Estimates, from a fitted model

For each compound: ML-estimated volume per atom [Å³/atom]; ML-estimated melting point T_m [kelvins]; ML-estimated Debye characteristic temperature [kelvin]; ML-estimated formation enthalpy [eV/at.]; ML-estimated thermal conductivity [W m⁻¹ K⁻¹]
Co2 O5 Sc1 Sr1: 11.5, 1600, 417, -2.4, 3.03
Mo2 Re1 Se6: 20, 1500, 230, -0.64, 17.5
Mg5 O8 (C2/m, monoclinic): 9.6, 1800, 798, -2.4, 13.3
Ag1.5Na0.5GeS3: 22, 980, 228, -0.47, 0.345
Hg19 I18 N10: 29, 630, 104, 0.00, 0.63
Cd0.32Hg0.68Te: 34, 980, 142, -0.27, 0.97
Cl5 N1 Rb2 Re1: 27, 690, 148, -1.3, 0.64
In1 O6 P3 Pr6: 19.1, 1900, 319, -2.8, 2.02
Cd1 Cl1 F6 Hf2 N1 S1: 17.3, 1100, 231, -2.8, 1.15
KAl6H6: 15.0, 750, 449, -0.09, 5.3
C7 O7 S2 Sr2: 14.8, 870, 295, -1.3, 2.18
Cr1 Cs1 Te2: 32, 1200, 176, -0.75, 1.24
Co1 Mn1 O3 S1 Sr2: 15.6, 1800, 339, -2.3, 2.50
La2 O5 Sr1 Zn1: 14.6, 2000, 393, -3.2, 1.93
Sm0.92Lu0.08H3: 10.3, 1300, 395, -0.61, 3.86
CuS2Cl: 21, 530, 231, -0.35, 1.91